Machine-learning estimates, not calculations

ML-predicted DFT-HSE06 predicts that tin on the silicon site paired with magnesium on the silicon site in beta-Si$_3$N$_4$ has an association energy (> 0 is attractive) for Mg$_{\mathrm{Si}}^{0}$ + Sn$_{\mathrm{Si}}^{0}$ → (Mg$_{\mathrm{Si}}$–Sn$_{\mathrm{Si}}$)$^{0}$ of 0.33 eV.
ML-DFT-HSE06 predicts that interstitial lithium paired with interstitial potassium in α-Al$_2$O$_3$ (space group R$\bar{3}$c) has an association energy (> 0 is attractive) for K$_{\mathrm{i}}^{+}$ + Li$_{\mathrm{i}}^{+}$ → (K$_{\mathrm{i}}$–Li$_{\mathrm{i}}$)$^{2+}$ of -0.21 eV.
estimated DFT-HSE06 gives interstitial cobalt paired with tin on the gallium site in monoclinic Ga$_2$O$_3$ an association energy (> 0 is attractive) for Sn$_{\mathrm{Ga}}^{+}$ + Co$_{\mathrm{i}}^{2+}$ → (Sn$_{\mathrm{Ga}}$–Co$_{\mathrm{i}}$)$^{3+}$ of -1 eV.
ML-estimated DFT-HSE06 gives the hafnium vacancy paired with manganese on the zirconium site in hafnium zirconium oxide HfZrO$_4$ (space group Pc) (ordered alloy) an association energy (> 0 is attractive) for Mn$_{\mathrm{Zr}}^{0}$ + V$_{\mathrm{Hf}}^{-}$ → (Mn$_{\mathrm{Zr}}$–V$_{\mathrm{Hf}}$)$^{-}$ of 0.74 eV.
ML-DFT-r2SCAN predicts that Mo migration by the interstitial mechanism in ZnS (space group F-43m) (zinc-blende, charge +2) has a migration barrier of 1.09 eV.
surrogate DFT-HSE06 gives fluorine on the oxygen site paired with barium on the scandium site in bixbyite Sc$_2$O$_3$ an association energy (> 0 is attractive) for Ba$_{\mathrm{Sc}}^{-}$ + F$_{\mathrm{O}}^{+}$ → (Ba$_{\mathrm{Sc}}$–F$_{\mathrm{O}}$)$^{0}$ of 0.69 eV.
estimated DFT-HSE06 predicts that interstitial carbon paired with sodium on the zinc site in zinc blende ZnSe (remark: shallow levels aren't counted) has a charge-state transition level (+/0) referenced to the VBM of 0.95 eV.
surrogate DFT-HSE06 predicts that interstitial nitrogen paired with beryllium on the silicon site in 4H-SiC has an association energy (> 0 is attractive) for Be$_{\mathrm{Si}}^{-}$ + N$_{\mathrm{i}}^{+}$ → (Be$_{\mathrm{Si}}$–N$_{\mathrm{i}}$)$^{0}$ of 2.85 eV.
ML-estimated DFT-HSE06 gives N on C's site next to Ru on C's site in C (space group Fd-3m) (remark: shallow levels aren't counted) a charge-state transition level (+/0) referenced to the VBM of 3.08 eV.
ML-DFT-HSE06 predicts that Ga on B's site next to interstitial Be in BN (space group F-43m) (remark: shallow levels aren't counted) has a charge-state transition level (+/0) referenced to the VBM of 4.28 eV.
ML-DFT-r2SCAN predicts that germanium hopping between interstitial positions in zinc blende GaP (q = 0) has a migration barrier of 0.81 eV.
surrogate DFT-HSE06 predicts that interstitial hydrogen paired with arsenic on the oxygen site in baddeleyite (ZrO$_2$) has an association energy (> 0 is attractive) for As$_{\mathrm{O}}^{3+}$ + H$_{\mathrm{i}}^{+}$ → (As$_{\mathrm{O}}$–H$_{\mathrm{i}}$)$^{4+}$ of 0 eV.
ML-estimated DFT-HSE06 gives Cu on Hf's site next to S on O's site in HfO2 (space group Pca21) an association energy (> 0 is attractive) for Cu$_{\mathrm{Hf}}^{-}$ + S$_{\mathrm{O}}^{6+}$ → (Cu$_{\mathrm{Hf}}$–S$_{\mathrm{O}}$)$^{5+}$ of 4.69 eV.
surrogate DFT-HSE06 gives interstitial nitrogen paired with copper on the indium site in CuAu-I ordered InGaAs$_2$ (ordered alloy) (remark: shallow levels aren't counted) a charge-state transition level (0/-) referenced to the VBM of 0.19 eV.
ML-predicted DFT-HSE06 predicts that the indium vacancy paired with titanium on the zinc site in indium gallium zinc oxide InGaZnO$_4$ (space group P2/m) (ordered alloy) (remark: shallow levels aren't counted) has a charge-state transition level (2+/0) referenced to the VBM of 0.66 eV.
surrogate DFT-HSE06 predicts that interstitial fluorine paired with indium on the zinc site in wurtzite ZnO has an association energy (> 0 is attractive) for Fermi level in the middle of the gap of 0.72 eV.